NaAgTa2O6 (space group No. 146), point defect N_O, in the growth that favours it most by ML-r2SCAN with HSE06 band edges (remark: further charges may be stable) → formation energy with the Fermi level at midgap 3.61 eV
SnGe3S6 (space group P21), S vacancy, in the growth that favours it most by ML-r2SCAN+rVV10 with HSE06 band edges (remark: further charges may be stable) → formation energy with the Fermi level at midgap 0.77 eV
Be2CdZnSe4 (space group I-42m), Tl on Zn's site, in the growth that favours it most by ML-r2SCAN with HSE06 band edges (remark: further charges may be stable) → formation energy with the Fermi level at midgap 1.00 eV
TiV2O7 (space group Pa-3), Sb on Ti's site by an ML model of the study of a defect (r2SCAN, against HSE06's band edges, with one trapped carrier's self-interaction removed) (remark: further charges may be stable) → mid-gap defect formation energy in the most favourable chemical-potential limit -1.07 eV